| Formula | Space group | System | Theory | Remark | Result |
|---|---|---|---|---|---|
| SrLiReH10 | I4/m | - | ML-r2SCAN | - | electron band mass 1.3 mₑ |
| Ag(001)/SrF2(111) (fluorite type) interface | - | - | ML-r2SCAN+rVV10 with HSE06 band edges | - | Schottky barrier height for electrons 3.4 eV |
| (114) RhZn3 surface | I4/mmm | - | ML-r2SCAN+rVV10 | - | workfunction 4.7 eV |
| Ag2SiSe3 | Cc | Si_Se, in the growth that favours it most | ML-r2SCAN with HSE06 band edges | further charges may be stable | formation energy (E_F = E_g/2) 2.0 eV |
| Ir(001)/NaCl(001) (rock salt type) interface | - | - | ML-r2SCAN+rVV10 | this method failed a lab check | interfacial cleavage energy 0.6 J/m² |
| cubic TmAu(100) on top of tetragonal Cu2WS4(001) | - | - | ML-r2SCAN+rVV10 | this method failed a lab check | work of separation (WoS) 2.2 J/m² |
| H-doped Al at 500 K | - | - | ML-r2SCAN | - | intergranular segregation free energy -0.2 eV |
| Y12TiGa5Pt10 | P2/m | Pt–Ti exchange defect, charge: 0 | ML-r2SCAN | - | defect formation energy E_form of a closely spaced antisite pair 1.6 eV |
| cubic MgSe2(110) on top of cubic Si(110) | - | - | ML-r2SCAN+rVV10 | this method failed a lab check | work of separation (WoS) 1.5 J/m² |
| In0.5Ga0.5P/Zn0.8125Cd0.1875Se on GaAs(110) | - | - | ML-HSE06 with spin–orbit coupling | this method failed a lab check | conduction-band edge of Zn0.8125Cd0.1875Se above that of In0.5Ga0.5P -0.2 eV |
| cubic SnTe(100) on top of rhombohedral LaAlO3(01-12) | - | - | ML-r2SCAN+rVV10 | this method failed a lab check | work of separation (WoS) 1.0 J/m² |
| BaMg2Ti2O7 | I-42m | - | ML-r2SCAN | - | estimated E_gap 2.8 eV |
| (101) ErInAgTe2PtO11 surface | C2/m | - | ML-r2SCAN | - | γ_surf 0.9 J/m² |
| β-Ga0.5Al1.5O3/β-In0.25Al0.75GaO3, pseudomorphic on β-Al0.25Ga1.75O3(−201) | - | - | an ML model of a dielectric-dependent hybrid with spin–orbit coupling | this method failed a lab check | valence-band edge of β-Al1.5Ga0.5O3 above that of β-Al0.75In0.25GaO3 -0.4 eV |
| In0.375Al0.625As0.6875P0.3125/In0.375Al0.4375Ga0.1875P, pseudomorphic on AlP0.625Sb0.375(001) | - | - | ML-HSE06 with spin–orbit coupling | this method failed a lab check | conduction-band edge of In0.375Al0.4375Ga0.1875P above that of In0.375Al0.625As0.6875P0.3125 -0.2 eV |
| La2CuAg | Pmc21 | (011) surface | ML-RPBE | - | ΔE_CO* (RPBE) -1.8 eV |